Surrogate-model predictions

| Compound | Symmetry | Case | Theory | Result |
|---|---|---|---|---|
| 2H-MoS2 | P63/mmc | Nb on Mo's site next to Nb on Mo's site | ML-hybrid DFT (HSE06) | pair binding energy (energy cost of separating the pair) for Nb_Mo^{-} + Nb_Mo^{-} ⇌ (Nb_Mo–Nb_Mo)^{2-} -0.53 eV |
| tetragonal O3SrTi | I4/mcm | silicon–vacancy complex (Si_Sr–Vac_Sr) | ML-hybrid DFT (HSE06) | pair binding energy (energy cost of separating the pair) for Si_Sr^{2+} + Vac_Sr^{0} ⇌ (Si_Sr–Vac_Sr)^{2+} 0.37 eV |
| GaInO4Zn | P2/m | silicon–tin complex (Si_Zn–Sn_Ga), an ordered alloy | ML-estimated hybrid DFT (HSE06) | pair binding energy (energy cost of separating the pair) for Si_Zn^{2+} + Sn_Ga^{+} ⇌ (Si_Zn–Sn_Ga)^{3+} -0.67 eV |
| zinc-blende AlAs | F-43m | Cd on Al's site next to Cl on As's site | ML-predicted hybrid DFT (HSE06) | pair binding energy (energy cost of separating the pair) for Fermi energy at the conduction band edge 0.57 eV |
| AlN | - | oxygen–chlorine complex (O_N–Cl_i) | surrogate hybrid DFT (HSE06) | pair binding energy (energy cost of separating the pair) for O_N^{+} + Cl_i^{+} ⇌ (O_N–Cl_i)^{2+} -0.46 eV |
| GaN | - | niobium–copper complex (Nb_Ga–Cu_i) | surrogate hybrid DFT (HSE06) | pair binding energy (energy cost of separating the pair) for Nb_Ga^{0} + Cu_i^{-} ⇌ (Nb_Ga–Cu_i)^{-} 0.97 eV |
| cubic In2O3 | - | molybdenum–hydrogen complex (Mo_In–H_i) | surrogate hybrid DFT (HSE06) | pair binding energy (energy cost of separating the pair) for Mo_In^{2+} + H_i^{+} ⇌ (Mo_In–H_i)^{3+} -0.63 eV |
| rhombohedral AlLaO3 | R-3c | calcium–hafnium complex (Ca_La–Hf_La) | ML-predicted hybrid DFT (HSE06) | pair binding energy (energy cost of separating the pair) for Ca_La^{0} + Hf_La^{+} ⇌ (Ca_La–Hf_La)^{+} 0.19 eV |